Estimates, from a fitted model

# ML-estimated room-temperature thermal conductivity [W/(cm K)]; ML-estimated average volume per atom [Å³/atom]; ML-estimated formation enthalpy [eV atom⁻¹]; ML-estimated bulk modulus [GPa]
Li3BaSb2 | 0.022, 25.0, -0.89, 32
orthorhombic AgRbTe (Pnma, no. 62) | 0.0078, 33.2, -0.71, 24
monoclinic GaYDy2O6 (P21/c, no. 14) | 0.036, 13.25, -3.53, 160
Mo5P0.63B2.37 | 0.24, 12.05, -0.40, 290
Al1.94Y0.06O3 | 0.12, 8.93, -3.50, 230
chalcopyrite MgP2Sn | 0.080, 24.7, -0.42, 63
Ba0.89Ir4Zn0.02Bi11.98 | 0.014, 27.1, -0.17, 73
monoclinic gold(III) phosphate (C2/c, no. 15) | 0.071, 13.98, -1.47, 27
Sc0.37Yb1.63Si2S7 | 0.016, 22.2, -1.48, 51
VK3Se4 | 0.009, 31.2, -1.14, 18
Mo2GeO4Cl2 | 0.038, 17.09, -1.71, 40
TbAgSe2 | 0.009, 24.8, -1.36, 56
RbNb3PbO9 (P21/c) | 0.013, 14.25, -2.58, 90
YAg12SbAu10 | 0.31, 17.82, -0.13, 110
BrCl5 (Cmc21) | 0.010, 28.7, -0.13, 6.7
rhombohedral tristrontium dinitride (R-3c, no. 167) | 0.025, 22.7, -0.71, 61